* Ti$_{4}$BeBi$_{2}$ intermetallic in I4/mcm, (1 0 0) slab: ML-r2SCAN+rVV10 vacuum work function 4.09 eV
* CuMnS2 in I-42d, (101) surface: ML-r2SCAN vacuum work function 5.88 eV